Estimated by a model fitted to DFT

| Formula | Theory | Remark | Work of separation [J/m²] |
|---|---|---|---|
| P6₃/mmc Zr₂InN(0001) on top of R3̄ barium hexafluorostannate (112̄0) | ML-estimated r2SCAN+rVV10 | this method failed a lab check: work of separation | 3.2 |
| Pm-3m LaSn3(110) on P2/c ZnWO4(010) | ML-estimated r2SCAN+rVV10 | this method failed a lab check: work of separation | 0.9 |
| CuPd(110) on Al2SiO5(101) (andalusite structure) | ML-estimated r2SCAN+rVV10 | this method failed a lab check: a work of adhesion's change between two substrates | 0.8 |
| P63/mcm Zr5Si3(10-10) on Pm-3m NiAl(110) | ML-estimated r2SCAN+rVV10 | - | 3.5 |
| Imm2 copper germanium telluride (010) on top of I4̄2d cadmium tin phosphide (110) | ML-estimated r2SCAN+rVV10 | this method failed a lab check: work of separation | 1.2 |
| Fm-3m Al(100) on P63/mmc Be(10-11) | ML-estimated r2SCAN+rVV10 | - | 2.4 |
| I4/mmm SrGa₄(112) on top of I4/mmm strontium orthotitanate (001) | ML-estimated r2SCAN+rVV10 | this method failed a lab check: work of separation | 0.7 |
| Fd-3m LuIr2(100) on I-42d SiO2(100) | ML-estimated r2SCAN+rVV10 | this method failed a lab check: work of separation | 2.5 |
| P-3m1 Nd2O2Se(0001) on P4/nmm Bi2OS2(001) | ML-estimated r2SCAN+rVV10 | - | 0.5 |
| P4̄2₁c Pd₄Se(100) on top of I4/mmm tungsten disilicide (110) | ML-estimated r2SCAN+rVV10 | - | 3.9 |
| P3̄m1 CaMg₂As₂(101̄1) on top of R3̄m RbNdSe₂(101̄1) | ML-estimated r2SCAN+rVV10 | - | 0.6 |
| Pm3̄n Nb₃Au(100) on top of I4/mcm dizirconium silicide (101) | ML-estimated r2SCAN+rVV10 | - | 3.9 |
| Fm-3m Ni(100) on C2/c SrAl4O7(110) | ML-estimated r2SCAN+rVV10 | this method failed a lab check: work of separation | 1.6 |
| Pm3̄m ZrRh₃(110) on top of P3̄m1 lanthanum oxide (0001) | ML-estimated r2SCAN+rVV10 | this method failed a lab check: work of separation | 1.7 |
| Pm3̄n V₃Sb(110) on top of Imm2 copper germanium telluride (010) | ML-estimated r2SCAN+rVV10 | - | 3.5 |
| P4̄m2 AlGaAs₂(100) [zincblende (110)] on top of Pm3̄m uranium trioxide (110) | ML-estimated r2SCAN+rVV10 | - | 1.4 |